Estimates, from a fitted model

For each compound: ML-estimated Knoop hardness [GPa]; ML-estimated coefficient of thermal expansion [10⁻⁶/K]
ErCo3C is 6.3 9
scandium manganese silicide (ScMn2Si2) is 6.8 11
Sc2PdAu2Cu5 is 4.35 14
thallium(I) carbonate (C2/m) is 1.14 28
CeC3 (Pm-3m) is 7.7 9
BaGa2GeTe6 is 2.50 14
Sn7Hf3 intermetallic (P6_3mc) is 3.09 13
Fe0.9Cu0.1CoNi intermetallic is 2.00 11
ZrNb2O7 is 8.1 2.3
LaTlFe is 2.82 15
NbZn intermetallic is 4.02 10
Bi0.8Sb0.2O is 2.65 15
HfZrScVCo (Im-3m) is 5.0 9
NbIn3 intermetallic is 1.82 12
titanium aluminum gold carbide (Ti2Al0.93Au0.07C) is 5.2 8
tungsten palladium boride (W0.5Pd0.5B4.2) is 22.7 6.5
cobalt chromium aluminum germanide (Co0.9Cr1.1AlGe) is 7.2 12
Pt1.199Ir0.012Fe1.8Ni0.962Cu0.027 is 2.54 11
Cu0.66Cr0.34 intermetallic is 2.88 14
Yb2ZrAg intermetallic is 1.15 15
tantalum vanadium nitride (Ta0.25V0.75N0.927) is 17.5 8.0
CrMnTaCoCu is 6.0 10
diphosphorus trisulfide is 0.53 26
HfZrVNbC4 (Fm-3m) is 28.8 8.0
Sn2.9285Ni2.0495Fe0.0216Mn0.0004 intermetallic is 4.19 14
cerium praseodymium manganese carbide (Ce0.1Pr1.9Mn17C1.77) (R-3m) is 6.8 16
Mn3In intermetallic (Pm-3n) is 4.21 17
HfAu2 intermetallic is 2.21 11
zirconium niobium selenide (ZrNbSe) is 5.6 9
praseodymium chromium boride (PrCrB4) (Pbam) is 22.9 7.5
titanium zirconium boride (Ti0.4Zr0.6B2) is 23.2 6.3
yttrium neodymium indium oxide (Y2.99Nd0.01In5O12) is 10.2 9